# Machine-learning estimates (not simulated directly)

* F-terminated diamond (110)/YPd3 interface: ML-r²SCAN areal energy density of the interface -3.87 J m-2